Approximate values from a learned model for materials that may not exist:

compound; functional; remark; average CN
amorphous Te₀.₅₄Ge₀.₃₇S₀.₀₉; ML-r²SCAN+rVV10; a learned potential made the glass; 2.7
amorphous silicon-carbon-nitrogen-hydrogen (27 at.% Si, 29 at.% C, 16 at.% N and 28 at.% H, density 1.851 g/cm³); ML-r²SCAN+rVV10; "a learned potential made the glass; the potential biases the coordination"; 3.5
amorphous Nb63Si16P16B5; ML-r2SCAN meta-GGA; a learned potential made the glass; 11.6
amorphous Ta92Zn8 at 3.483 g/cm³; ML-r²SCAN+rVV10; "a learned potential made the glass; the potential biases the coordination"; 8.4
Fe₀.₆₈Nb₀.₂₄B₀.₀₈ glass; ML-r2SCAN meta-GGA; a learned potential made the glass; 12.4
amorphous S₀.₅₄Se₀.₂₇Si₀.₁₉; ML-r²SCAN+rVV10; a learned potential made the glass; 2.4
amorphous Te₀.₃₅Ge₀.₃₁Se₀.₂Zr₀.₁₄; ML-r²SCAN+rVV10; a learned potential made the glass; 3.4
Pb₀.₇₄B₀.₂₆ glass (density 2.791 g/cm³); ML-r²SCAN+rVV10; "a learned potential made the glass; the potential biases the coordination"; 4.2
amorphous Ag₀.₆₃Se₀.₃₄Si₀.₀₃; ML-r²SCAN+rVV10; a learned potential made the glass; 6.6
amorphous Te₀.₆₁Se₀.₂₁Ge₀.₁₈; ML-r²SCAN+rVV10; a learned potential made the glass; 2.4
amorphous Si-N-C (22 at.% N and 17 at.% C, balance Si, density 2.215 g/cm³); ML-r²SCAN+rVV10; "a learned potential made the glass; the potential biases the coordination"; 3.6
amorphous Sc₀.₅₂Si₀.₂₈Ge₀.₂; ML-r²SCAN+rVV10; a learned potential made the glass; 10.7